## amorphous gallium-zinc-antimony (32 at.% Ga, 19 at.% Zn and 49 at.% Sb)
ML-r2SCAN meta-GGA results
remark: a learned potential made the glass
dielectric constant κ (static): 23

## amorphous In15.3W8.5Al5.4Si4.8O66
ML-r2SCAN meta-GGA results
remark: a learned potential made the glass
dielectric constant κ (static): 11

## amorphous antimony-sulfur (45 at.% Sb and 55 at.% S)
ML-r2SCAN meta-GGA results
remark: a learned potential made the glass
dielectric constant κ (static): 20

## amorphous P48N32Ga16H4 at 3.013 g/cm³
ML-r2SCAN meta-GGA results
remark: a learned potential made the glass
dielectric constant κ (static): 13

## amorphous Al71Y22B7 oxynitride with 77% N
ML-r2SCAN meta-GGA results
remark: a learned potential made the glass
dielectric constant κ (static): 13

## amorphous La21.4Si7Hf5.2Zr3.3O63.1
ML-r2SCAN meta-GGA results
remark: a learned potential made the glass
dielectric constant κ (static): 20

## amorphous germanium-arsenic (61 at.% Ge and 39 at.% As)
ML-r2SCAN meta-GGA results
remark: a learned potential made the glass
dielectric constant κ (static): 22

## amorphous Al29.88La9.16Si0.8O60.16
ML-r2SCAN meta-GGA results
remark: a learned potential made the glass
dielectric constant κ (static): 12

## amorphous Al20.1Hf12P6.6O42.9N18.4
ML-r2SCAN meta-GGA results
remark: a learned potential made the glass
dielectric constant κ (static): 12

## amorphous Zr23.7Nb2.8Ta2.8W2.2O68.4
ML-r2SCAN meta-GGA results
remark: a learned potential made the glass
dielectric constant κ (static): 22

## amorphous Zn27.4In10.6Si6.2O55.8
ML-r2SCAN meta-GGA results
remark: a learned potential made the glass
dielectric constant κ (static): 12

## amorphous W23Y3.1O73.8
ML-r2SCAN meta-GGA results
remark: a learned potential made the glass
dielectric constant κ (static): 11

## amorphous Si20.6Al9.9Na9.1O60.5
ML-r2SCAN meta-GGA results
remark: a learned potential made the glass
dielectric constant κ (static): 5.5

## amorphous Ge74Sb26 oxide
ML-r2SCAN meta-GGA results
remark: a learned potential made the glass
dielectric constant κ (static): 7.5

## amorphous Sb72Ga28 oxide
ML-r2SCAN meta-GGA results
remark: a learned potential made the glass
dielectric constant κ (static): 14

## amorphous Hf23.7Si6Ge3.7O66.7
ML-r2SCAN meta-GGA results
remark: a learned potential made the glass
dielectric constant κ (static): 14

## amorphous B17.3K16.3Si14.4O30.2N21.8
ML-r2SCAN meta-GGA results
remark: a learned potential made the glass
dielectric constant κ (static): 6.6

## amorphous Si41N33H15C11 at 2.658 g/cm³
ML-r2SCAN meta-GGA results
remark: a learned potential made the glass
dielectric constant κ (static): 9

## amorphous Ba19.6Ca10.7Ta8.5Al3.8O57.4
ML-r2SCAN meta-GGA results
remark: a learned potential made the glass
dielectric constant κ (static): 15

## amorphous Al37.6Ti2O60.4
ML-r2SCAN meta-GGA results
remark: a learned potential made the glass
dielectric constant κ (static): 9

## amorphous In25.6Ga14.4O60
ML-r2SCAN meta-GGA results
remark: a learned potential made the glass
dielectric constant κ (static): 15

## amorphous tantalum-germanium-arsenic-tellurium (4 at.% Ta, 76 at.% Ge, 3 at.% As and 17 at.% Te)
ML-r2SCAN meta-GGA results
remark: a learned potential made the glass
dielectric constant κ (static): 26

## amorphous Al33.4Ba6.2Y1.6O58.8
ML-r2SCAN meta-GGA results
remark: a learned potential made the glass
dielectric constant κ (static): 10

## amorphous tantalum-niobium-silicon-hydrogen (48 at.% Ta, 11 at.% Nb, 17 at.% Si and 24 at.% H, ρ = 2.615 g/cm³)
ML-r2SCAN meta-GGA results
remark: a learned potential made the glass
dielectric constant κ (static): 17

## amorphous Si29.3La12.5O19.8N38.4
ML-r2SCAN meta-GGA results
remark: a learned potential made the glass
dielectric constant κ (static): 14

## amorphous Si60Fe29Bi11 oxide
ML-r2SCAN meta-GGA results
remark: a learned potential made the glass
dielectric constant κ (static): 6.8

## amorphous Si18.1Mg7.2Al6.8B5.7O62.2
ML-r2SCAN meta-GGA results
remark: a learned potential made the glass
dielectric constant κ (static): 5.5

## amorphous Bi44Ti36Y20 oxide
ML-r2SCAN meta-GGA results
remark: a learned potential made the glass
dielectric constant κ (static): 26

## amorphous Ge27Sb2Se71
ML-r2SCAN meta-GGA results
remark: a learned potential made the glass
dielectric constant κ (static): 8

## amorphous B20.2Lu12.4Sn6.2O61.2
ML-r2SCAN meta-GGA results
remark: a learned potential made the glass
dielectric constant κ (static): 9

## amorphous Zr39Ti39Ge22 oxide
ML-r2SCAN meta-GGA results
remark: a learned potential made the glass
dielectric constant κ (static): 20

## amorphous Te57Pt27Ca16 oxynitride with 31% N
ML-r2SCAN meta-GGA results
remark: a learned potential made the glass
dielectric constant κ (static): 17